## hexagonal Ca₃Ge₂RhSn₃ (#189)
ML-DFT-r2SCAN results
ΔHf (incl. SOC): -0.65 eV atom⁻¹

## orthorhombic Au₃Y₂ (#31)
ML-DFT-r2SCAN results
ΔHf (incl. SOC): -0.93 eV atom⁻¹

## cubic YZn (#221)
ML-DFT-r2SCAN results
ΔHf (incl. SOC): -0.41 eV atom⁻¹

## Ti2InAl (R3m)
ML-DFT-r2SCAN results
ΔHf (incl. SOC): -0.29 eV atom⁻¹

## Ca9BeIn2 (P4/mmm)
ML-DFT-r2SCAN results
ΔHf (incl. SOC): -0.14 eV atom⁻¹

## triclinic C₁₀H₉Hg₃S₂ (#2)
ML-r2SCAN+rVV10 results
ΔHf (incl. SOC): 0.02 eV atom⁻¹

## trigonal AsS₃Se₃TeY₈ (#164)
ML-r2SCAN+rVV10 results
ΔHf (incl. SOC): -2.07 eV atom⁻¹

## hexagonal Bi₂Hf₆V (#189)
ML-r2SCAN+rVV10 results
ΔHf (incl. SOC): -0.14 eV atom⁻¹